Compound; Space group; System; Method; Remark; Result
HfWSi; Pnma; (210) surface; ML-DFT (r2SCAN); -; r²SCAN adsorption energy of OH -1.79 eV
Hf2Os4InSb; P4/mmm, no. 123; In-site vacancy (V(In)), optimal growth conditions for forming the defect; ML-r2SCAN+rVV10 with HSE06 band edges; further charges may be stable; defect formation energy E^f for a mid-gap Fermi level 2.37 eV